Approximate values from a learned model for materials that may not exist (not calculations):

compound, space group, case, functional, remark, result
Co8Al4Lu3La3, No. 189, -, ML-r2SCAN+rVV10, -, unscreened plasma frequency 1.83 eV
GaMnPd2, No. 160, (11-20) surface plane, an ML model of the study of adsorption in HSE06+D4 (starting from r2SCAN's structures), -, adsorption energy of sulfur from HSE06 with the D4 dispersion correction -1.67 eV
Mg6Sr2Ba5F27, No. 197, -, ML-r²SCAN, -, predicted band gap Eg 0.00 eV
tetragonal PdSe(100) on a cubic SrF2(111) substrate, -, -, ML-r2SCAN+rVV10, this method failed a lab check, work of separation 0.37 J/m²
TiBi2Ag2Se6, No. 162, "neutral Vac_Se center, in the selenium-rich limit", ML-r²SCAN, -, formation enthalpy 1.52 eV
Li7BiSe2, P63/mmc, -, ML-r²SCAN, -, "isotropic average of the lattice thermal conductivity tensor at room temperature without isotopic disorder (phonon Boltzmann equation, r2SCAN meta-GGA) 2.20 W m-1 K-1"
CdBeSi2P4, No. 82, Al_Si center, ML-r2SCAN with HSE06 band edges, further charges may be stable, (0/-1) defect level above the top of the valence band 0.06 eV
AlPtSc2S, No. 129, (203) surface plane, ML-r²SCAN, -, E_surf 1.10 J/m²
InAlP2(001)/Pd2Ga interface, -, -, ML-r2SCAN with HSE06 band edges, this method failed a lab check, n-SBH 1.25 eV
OsWC, No. 186, -, ML-r²SCAN, -, resistivity ρ at 300 K 22.9 μΩ·cm
4H-SiC(000-1)/Ca2In interface, -, -, ML-r2SCAN with HSE06 band edges, this method failed a lab check, n-SBH 2.37 eV
CdSe(10-10)/ErH2 interface, -, -, ML-r2SCAN with HSE06 band edges, this method failed a lab check; 4f levels left out, n-SBH -0.39 eV